Predictions of a model fitted to DFT for known or invented materials:

| Formula | Space group | Method | C13 [GPa] |
|---|---|---|---|
| Sr10Al15Ni8Bi5Rh12 | P1 | ML-r²SCAN | 55 |
| ZrRu2PdB | P4/mmm | ML-r²SCAN | 123 |
| Ti3Re23Si3 | R3m | ML-r²SCAN | 212 |
| La3Ti10Be18Si | P-3m1 | ML-r²SCAN | 40 |
| Sr20Y7IrPt8 | R3m | ML-r2SCAN+rVV10 | 17 |
| ScZrP2 | R-3m | ML-r²SCAN | 85 |
| CaMg2Al6Ag3Te12 | P-1 | ML-r2SCAN+rVV10 | 25 |
| Hf6SnC | R-3 | ML-r²SCAN | 80 |
| Y4MgTiAl2 | R-3m | ML-r²SCAN | 23 |
| Ba2Pt2BiAg3 | P-62m | ML-r²SCAN | 42 |
| PdC2 | I4/mcm | ML-r²SCAN | 90 |
| CdGeAsP | I2_12_12_1 | ML-r2SCAN+rVV10 and r2SCAN | 53 |
| Ga3AsS6 | Cmcm | ML-r2SCAN+rVV10 | 15 |
| Sc2TiGeSb2O12 | I-42d | ML-r²SCAN | 144 |
| HfCSn | C2/m | ML-r²SCAN | 40 |
| SnCu3Zn4 | P4/mmm | ML-r²SCAN | 91 |